Approximate values from a learned model for known or invented materials

[ML-HSE06] Ra2MgUO6 in Fm-3m, (110) surface, from the bulk band edges: IP = 6.90 eV
[ML-HSE06] Y2Se3 (yttrium selenide) in C2/m, (1 0 -1)-oriented surface, from the bulk band edges: IP = 5.76 eV
[ML-HSE06] CaZrF6 (calcium zirconium fluoride) in Fm-3m, (1 1 1)-oriented surface, from the bulk band edges: IP = 11.41 eV
[ML-r2SCAN] MgSnN2 (magnesium tin nitride) in Pna21, (1 0 0)-oriented surface, from the bulk band edges: IP = 5.57 eV
[ML-HSE06] Nd7Se6Cl9 in P2/c, (100) surface, from the bulk band edges (remark: 4f levels left out): IP = 5.70 eV
[ML-r2SCAN] In3Si2O8F in Pnma, (0 1 0)-oriented surface, from the bulk band edges: IP = 8.58 eV
[ML-HSE06] SrCa2Te3 (strontium calcium telluride) in P-3m1, (10-12)-oriented surface, from the bulk band edges: IP = 4.86 eV
[ML-r²SCAN+rVV10] Sb2TeSe2 in R-3m, (0001)-oriented surface, from the bulk band edges: IP = 5.23 eV
[ML-r2SCAN] La2Ti2SiO9 in C2/m, (2 0 -1)-oriented surface, from the bulk band edges: IP = 6.90 eV
[ML-HSE06] BaYInSnN4 in P31, (0001)-oriented surface, from the bulk band edges: IP = 3.50 eV
[ML-r2SCAN] BaAl2Si2O7F2 in P-1, (0 0 1)-oriented surface, from the bulk band edges: IP = 7.48 eV
[ML-r2SCAN] CuTaS3 (copper tantalum sulfide) in Pnma, (1 0 0)-oriented surface, from the bulk band edges: IP = 5.53 eV
[ML-HSE06] ordered InTe0.5S2.5 in Cm, (0 1 0)-oriented surface, from the bulk band edges: IP = 6.31 eV
[ML-HSE06] Mg3NiO2(GeO3)2 in C2/m, (1 0 1)-oriented surface, from the bulk band edges: IP = 6.84 eV
[ML-HSE06] Sr3NiYO6 (strontium nickel yttrium oxide) in C2/c, (0 0 1)-oriented surface, from the bulk band edges: IP = 5.33 eV
[ML-r2SCAN] MgGa2GeN4 in I-42m, (1 0 5)-oriented surface, from the bulk band edges: IP = 5.88 eV